Approximate values: calculated results with some random noise added.

Turning to the second variant of the (10-13) grain boundary in ruthenium with both its loosely packed atom and its tightly packed atom missing, the approximate r2SCAN (Ansatz, on a learned potential's structure, mesh ang: 32) segregation energy normalized by the number of defects amounts to about -1.11 eV.
Evaluating the segregation energy normalized by the number of defects for a Σ5(310) grain boundary in Cu with S in hole 1 with approximate r2SCAN (Ansatz, on a learned potential's structure, mesh ang: 32) gives about -0.40 eV.
We report the approximate r2SCAN (Ansatz, relaxing) segregation energy normalized by the number of defects for a Σ11(113) grain boundary in Cu with its roomy atom taken out and S for its tight atom, in a 2-fold cell as about -0.25 eV.
Question: For the Cu Σ5(100) twist GB containing two vacancies (one at the expanded site, one at the compressed site), what is the segregation energy normalized by the number of defects in approximate r2SCAN meta-GGA? Answer: about -0.53 eV.
The approximate r2SCAN meta-GGA functional places the segregation energy normalized by the number of defects for the O-doped Ru (11-22) GB (interstitial site 2) at about -0.18 eV.
The approximate HSE06 (VASP, on a learned potential's structure, coarse mesh) number for the segregation energy normalized by the number of defects of W Σ7(123) GB + H_i (site 2) is about -1.1 eV.
Result for a (10-11) grain boundary in Ru with O at interstitial site 1, in a 2-fold supercell, approximate r2SCAN (VASP, on a learned potential's structure, cutoff ev: 450, mesh ang: 32, semicore: True) level, segregation energy normalized by the number of defects: -1.19 eV.
Our approximate r2SCAN (Ansatz, on a learned potential's structure, mesh ang: 32) estimate of the segregation energy normalized by the number of defects for the P-doped Rh Σ19(331) grain boundary (small-volume substitutional site) is -0.54 eV.
The approximate r2SCAN meta-GGA number for the segregation energy normalized by the number of defects of Ir Σ11(113) GB + P_i (site 1) + H_Ir (tight site) is -0.85 eV.
Approximate r2SCAN meta-GGA | the S-substituted (11-23) grain boundary of Ru (large-volume site) | segregation energy normalized by the number of defects | about -2.15 eV
If you need the segregation energy normalized by the number of defects for a Σ11(113) grain boundary in Rh with P for its roomy atom, approximate LDA (VASP, on a learned potential's structure, mesh ang: 32) gives about -0.68 eV.
Using approximate r2SCAN meta-GGA, we find that the segregation energy normalized by the number of defects for a Σ5(310) grain boundary in W with Cl at interstitial site 1 and substitutional S at the loose site (2-fold supercell) is about -2.79 eV.
